Machine-learning estimates, not calculations

Formula & Functional & Remark & Work of separation [J/m²] \\
\hline
Ti$_3$SiC$_2$(0001)/Cs$_2$O(0001) interface & ML-predicted r2SCAN+rVV10 & this method failed a lab check: work of separation & 0.69 \\
Cu(111)/SiC(110) [F-43m] interface & ML-predicted r2SCAN+rVV10 & this method failed a lab check: work of separation & 2.87 \\
TaN(11-20) [P-62m]/Sn$_2$S$_3$(001) interface & ML-predicted r2SCAN+rVV10 & this method failed a lab check: work of separation & 0.41 \\
NbTe$_2$(20-1)/Ca$_3$BiN(100) interface & ML-predicted r2SCAN+rVV10 & this method failed a lab check: work of separation & 0.92 \\
hexagonal NbN(10-10)/CoSi(100) interface & ML-predicted r2SCAN+rVV10 & - & 1.92 \\
YPd$_3$(100)/Ni$_3$P(110) interface & ML-predicted r2SCAN+rVV10 & - & 2.94 \\
V$_3$Sb(100)/CdUO$_4$(010) interface & ML-predicted r2SCAN+rVV10 & this method failed a lab check: work of separation & 2.4 \\
P-6m2 NbN(10-11) on I4/m Zr5Te4(110) & ML-predicted r2SCAN+rVV10 & - & 2.35 \\
ScGe$_2$(010)/NbRh$_3$(100) interface & ML-predicted r2SCAN+rVV10 & - & 4.85 \\
Pd$_2$Si(0001)/Li$_3$N(11-20) interface & ML-predicted r2SCAN+rVV10 & this method failed a lab check: work of separation & 2.26 \\
LiCl(110) covered by Sc(0001) & ML-predicted r2SCAN+rVV10 & this method failed a lab check: a work of adhesion's change between two substrates & 0.89 \\
Fe$_3$C(110)/YCu$_5$(11-21) interface & ML-predicted r2SCAN+rVV10 & - & 3.24 \\